Neural-network predictions for possibly hypothetical materials:

compound	symmetry	theory	remark	result
Li8Mg3Zr6Pb2	No. 160	ML-r2SCAN+rVV10	-	predicted band gap 0.00 eV
amorphous S91P9 oxynitride with 39% N	-	ML-r2SCAN+rVV10	a learned potential made the glass	formation energy per atom -1.10 eV per atom
Ba5Cr3O12Br	No. 173	ML-r2SCAN+U	-	hole effective mass 29.8 m₀
Ta16Cr18C10N17	R-3m	ML-r2SCAN+rVV10	-	rigidity modulus 190 GPa